Estimates, from a fitted model

For each compound: ML-estimated compression modulus [gigapascals]; ML-estimated formation enthalpy [eV/at.]
BaGd2Al2O7: 155 -3.62
Be3Ga2Si6O18: 173 -2.98
Dy2Mo2S7 (Fd-3m, #227): 98 -1.45
Sc0.52Zr0.48Cl3.3: 13.0 -2.26
K0.9Na1.1MgC2O6: 57 -2.14
Li2OsO3: 108 -1.70
OsMo: 323 -0.01
Sr2BaO3: 84 -2.99
CdAl2(SiO4)2: 98 -3.01
Cu3B8H2O16: 146 -2.18
CeTeH (P4/nmm): 56 -1.35
PbW2MoO10: 65 -1.99
Mg3Al6Fe2: 91 -0.16
La2Re2O7: 152 -2.71
Na2PtF6 (P321, #150): 33.2 -2.27
NaSiSnF7: 21.4 -3.01
Cr3Ge7: 109 -0.03
La2GaNi9: 130 -0.32